A fitted model's guesses for real and hypothetical materials (not simulated directly):

| compound | method | remark | valence-band offset (first layer minus the second layer) [eV] |
|---|---|---|---|
| β-In₀.₂₅Ga₁.₇₅O₃/β-Al₀.₇₅Ga₁.₂₅O₃ heterostructure on a (2̄01) β-Al₁.₂₅In₀.₅Ga₀.₂₅O₃ substrate | an ML model of a dielectric-dependent hybrid+SOC | this method failed a lab check | 0.19 |
| β-Al₀.₅In₀.₂₅Ga₁.₂₅O₃/β-AlGaO₃ heterostructure on a (010) β-Al₁.₂₅Ga₀.₇₅O₃ substrate | an ML model of a dielectric-dependent hybrid+SOC | this method failed a lab check | 0.18 |
| SrZr0.5Hf0.5O3/PbZr0.5Hf0.5O3 on PrScO3(001) | an ML model of a dielectric-dependent hybrid+SOC | this method failed a lab check | -1.25 |
| yttrium scandate/Ba₀.₅Ca₀.₅Zr₀.₂₅Hf₀.₇₅O₃ heterostructure on a (001) BaZr₀.₅Sn₀.₅O₃ substrate | an ML model of a dielectric-dependent hybrid+SOC | this method failed a lab check | 0.61 |
| sodium antimonate/PbSn₀.₅Ti₀.₅O₃ heterostructure on a (001) NdGaO₃ substrate | an ML model of a dielectric-dependent hybrid+SOC | this method failed a lab check | -1.85 |
| lead metastannate/calcium stannate heterostructure on a (001) LaGa₀.₂₅In₀.₇₅O₃ substrate | an ML model of a dielectric-dependent hybrid+SOC | this method failed a lab check | 1.13 |
| β-Al₀.₇₅Ga₁.₂₅O₃/β-Al₁.₂₅Ga₀.₇₅O₃ heterostructure on a (010) β-AlIn₀.₂₅Ga₀.₇₅O₃ substrate | an ML model of a dielectric-dependent hybrid+SOC | this method failed a lab check | 0.09 |
| BaHf0.75Ti0.25O3/La0.5Y0.5ScO3 on SrTiO3(001) | an ML model of a dielectric-dependent hybrid+SOC | this method failed a lab check | -0.24 |
| β-Al₀.₇₅In₀.₂₅GaO₃/β-Al₀.₅Ga₁.₅O₃ heterostructure on a (2̄01) β-Al₀.₇₅Ga₁.₂₅O₃ substrate | an ML model of a dielectric-dependent hybrid+SOC | this method failed a lab check | 0.14 |
| β-AlGaO3/β-AlIn0.25Ga0.75O3 on β-AlGaO3(010) | an ML model of a dielectric-dependent hybrid+SOC | this method failed a lab check | 0.05 |
| NaTa₀.₂₅Sb₀.₇₅O₃/lead hafnate heterostructure on a (001) BaTiO₃ substrate | an ML model of a dielectric-dependent hybrid+SOC | this method failed a lab check | -1.26 |
| Sr₀.₅Pb₀.₅HfO₃/strontium zirconate heterostructure on a (001) PrScO₃ substrate | an ML model of a dielectric-dependent hybrid+SOC | this method failed a lab check | 1.29 |
| KNb0.75Sb0.25O3/Ba0.5Sr0.5TiO3 on K0.5Na0.5NbO3(001) | an ML model of a dielectric-dependent hybrid+SOC | this method failed a lab check | -0.55 |
| β-Al₁.₅In₀.₅O₃/β-Ga₂O₃ heterostructure on a (2̄01) β-Al₀.₇₅Ga₁.₂₅O₃ substrate | an ML model of a dielectric-dependent hybrid+SOC | this method failed a lab check | 0.01 |
| β-Al0.5In0.25Ga1.25O3/β-AlIn0.25Ga0.75O3 on β-Al1.25Ga0.75O3(010) | an ML model of a dielectric-dependent hybrid+SOC | this method failed a lab check | 0.21 |
| K₀.₅Na₀.₅TaO₃/La₀.₅Y₀.₅Al₀.₅Sc₀.₅O₃ heterostructure on a (001) SrTiO₃ substrate | an ML model of a dielectric-dependent hybrid+SOC | this method failed a lab check | -0.11 |